Task: estimate the ML-r2SCAN+rVV10 with HSE06 band edges result for hexagonal niobium nitride (101̄0)/strontium fluoride (111), lattice match 2 (remark: this method failed a lab check).
Answer: electron barrier 4.2 eV